ML-r²SCAN+rVV10 with HSE06 band edges gives InGaAs2(100) [zincblende (110)] covered by TiTc(110) (remark: this method failed a lab check) an electron injection barrier of -0.19 eV. ML-r²SCAN+rVV10 with HSE06 band edges gives GaAsO4(01-12) covered by Y2C3(100) (remark: this method failed a lab check) an electron injection barrier of 0.48 eV. ML-r²SCAN+rVV10 with HSE06 band edges gives MoO3(100) covered by LiZn(111) (remark: this method failed a lab check) an electron injection barrier of 0.24 eV. ML-r²SCAN+rVV10 with HSE06 band edges predicts that Pm-3m PrMg(111) on Pca21 HfO2(110) (remark: this method failed a lab check; 4f levels left out) has an electron injection barrier of 1.37 eV. ML-r²SCAN+rVV10 with HSE06 band edges gives Hf2N2S(0001) covered by Ta2C(10-10) (remark: this method failed a lab check) an electron injection barrier of 0.02 eV. ML-r²SCAN+rVV10 with HSE06 band edges gives InN(10-10) covered by Mg(0001) (remark: this method failed a lab check) an electron injection barrier of -0.78 eV. ML-r²SCAN+rVV10 with HSE06 band edges gives In2S3(001) covered by Ag(100) (remark: this method failed a lab check) an electron injection barrier of -0.03 eV. ML-r²SCAN+rVV10 with HSE06 band edges predicts that P63/mmc La(0001) on Cm AlGa3N4(010) [wurtzite (11-20)] (remark: this method failed a lab check) has an electron injection barrier of 1.39 eV. ML-r²SCAN+rVV10 with HSE06 band edges gives MgS(100) covered by Ti3AlC2(0001) (remark: this method failed a lab check) an electron injection barrier of 0.06 eV. ML-r²SCAN+rVV10 with HSE06 band edges predicts that ZnSb(001) covered by Pd(111) (remark: this method failed a lab check) has an electron injection barrier of 0.55 eV. ML-r²SCAN+rVV10 with HSE06 band edges predicts that BaWO4(112) covered by NbPd3(001), lattice match 3 (remark: this method failed a lab check) has an electron injection barrier of 1.33 eV. ML-r²SCAN+rVV10 with HSE06 band edges predicts that La2O2Te(103) covered by NbB2(10-11) (remark: this method failed a lab check) has an electron injection barrier of 1.43 eV. ML-r²SCAN+rVV10 with HSE06 band edges gives InN(0001)A covered by Ti5Se4(110) (remark: this method failed a lab check) an electron injection barrier of -0.65 eV. ML-r²SCAN+rVV10 with HSE06 band edges gives HfS2(0001) covered by Bi3Se4(0001) (remark: this method failed a lab check) an electron injection barrier of 0.27 eV. ML-r²SCAN+rVV10 with HSE06 band edges gives MgTa2O6(100) covered by Pt3Te4(0001) (remark: this method failed a lab check) an electron injection barrier of 0.58 eV. ML-r²SCAN+rVV10 with HSE06 band edges gives RbPrSe2(10-14) covered by Al(100) (remark: this method failed a lab check; 4f levels left out) an electron injection barrier of 0.79 eV.